Estimated by a model fitted to DFT

[ML-predicted r2SCAN+rVV10] Te2O5(001) on top of rhombohedral GeTe(11-20): ideal work of separation = 0.67 J/m²